Estimates from a network trained on simulations for materials that may not exist:

orthorhombic Y2Pt2O4Se in Pnma, T = 300 K / ML-r²SCAN / isotopically pure lattice thermal conductivity 6 W/m-K
ScIn3Te6 in R3, at 300 K / ML-r²SCAN / isotopically pure lattice thermal conductivity 0.9 W/m-K
cubic Mg3Cr2Si3O12 in Ia-3d, T = 300 K / ML-r2SCAN+U / isotopically pure lattice thermal conductivity 2.2 W/m-K
tetragonal CdIn2Te4 in I-4 / ML-r2SCAN+rVV10 / κ_L (avg., isotopically pure, 300 K, r2SCAN-BTE) 2.7 W/m-K
tetragonal Tl2CuSnTe4 in I-42m, temperature: 300 / ML-r2SCAN+rVV10 / κ_L (avg., isotopically pure, 300 K, r2SCAN-BTE) 0.4 W/m-K
tetragonal CdZn2CaO4 in I-42m, T = 300 K / ML-r²SCAN / isotopically pure lattice thermal conductivity 10 W/m-K
CaSn4Te5 in Immm, temperature: 300 / ML-r²SCAN / κ_L (avg., isotopically pure, 300 K, r2SCAN-BTE) 1.2 W/m-K
triclinic Na2Be2Zn3Si3As4N4 in P-1 / ML-r²SCAN / κ_L (avg., isotopically pure, 300 K, r2SCAN-BTE) 5 W/m-K
Al10Zn3Cd2Te20 in C2 / ML-r2SCAN+rVV10 / κ_L (avg., isotopically pure, 300 K, r2SCAN-BTE) 3.2 W/m-K
monoclinic Ta3NbZn8N12 in C2/c / ML-r²SCAN / κ_L (avg., isotopically pure, 300 K, r2SCAN-BTE) 11 W/m-K
tetragonal YOF in P4/nmm, T = 300 K / ML-r²SCAN / isotopically pure lattice thermal conductivity 6 W/m-K
monoclinic Pb3Bi2Te6 in C2/m, temperature: 300 / ML-r²SCAN / κ_L (avg., isotopically pure, 300 K, r2SCAN-BTE) 0.7 W/m-K
monoclinic SrSn3F12 in C2, T = 300 K / ML-r²SCAN / isotopically pure lattice thermal conductivity 0.7 W/m-K
monoclinic Ca3Sn4GeS6O2 in P2_1/c, T = 300 K / ML-r2SCAN+rVV10 / isotopically pure lattice thermal conductivity 1.1 W/m-K
La4Fe6TeO18 in P-6 / ML-r²SCAN / κ_L (avg., isotopically pure, 300 K, r2SCAN-BTE) 4 W/m-K
BaMnO2 in Cmcm, at 300 K / ML-r²SCAN / isotopically pure lattice thermal conductivity 4 W/m-K
tetragonal BaMg2WN4 in I-42m, T = 300 K / ML-r²SCAN / isotopically pure lattice thermal conductivity 9 W/m-K
hexagonal InLuO3 in P6_3cm / ML-r²SCAN / κ_L (avg., isotopically pure, 300 K, r2SCAN-BTE) 10 W/m-K
monoclinic K2InSbSn4 in P2_1 / ML-r2SCAN+rVV10 / κ_L (avg., isotopically pure, 300 K, r2SCAN-BTE) 0.9 W/m-K
rhombohedral PtSe2 in R-3m, T = 300 K / ML-r²SCAN / isotopically pure lattice thermal conductivity 44 W/m-K
tetragonal BeZnTe2 in I-42d, T = 300 K / ML-r²SCAN / isotopically pure lattice thermal conductivity 19 W/m-K
KCaP in Pnma / ML-r²SCAN / κ_L (avg., isotopically pure, 300 K, r2SCAN-BTE) 2.4 W/m-K
orthorhombic InTaO4 in Pnma, T = 300 K / ML-r²SCAN / isotopically pure lattice thermal conductivity 6 W/m-K
K9Li3Al4S8 in Cc, at 300 K / ML-r²SCAN / isotopically pure lattice thermal conductivity 0.6 W/m-K
orthorhombic ZnBe2Te3 in Imm2, temperature: 300 / ML-r2SCAN+rVV10 / κ_L (avg., isotopically pure, 300 K, r2SCAN-BTE) 26 W/m-K
Na2Dy6ZrZnTe3Se10 in P-1, temperature: 300 / ML-r2SCAN+rVV10 / κ_L (avg., isotopically pure, 300 K, r2SCAN-BTE) 1.3 W/m-K
monoclinic Sr2TiO4 in P2_1/c / ML-r²SCAN / κ_L (avg., isotopically pure, 300 K, r2SCAN-BTE) 2.2 W/m-K
monoclinic SrY2F8 in C2/m / ML-r²SCAN / κ_L (avg., isotopically pure, 300 K, r2SCAN-BTE) 2.8 W/m-K
trigonal BiAlTeO6 in P312, temperature: 300 / ML-r²SCAN / κ_L (avg., isotopically pure, 300 K, r2SCAN-BTE) 7 W/m-K
monoclinic La2LuAlO6 in P2_1/c, T = 300 K / ML-r²SCAN / isotopically pure lattice thermal conductivity 4 W/m-K
monoclinic Te8Pd7PtPb8O48 in Cc / ML-r²SCAN / κ_L (avg., isotopically pure, 300 K, r2SCAN-BTE) 2.5 W/m-K
C6H12O4S in P2/m, at 300 K / ML-r2SCAN+rVV10 / isotopically pure lattice thermal conductivity 1.5 W/m-K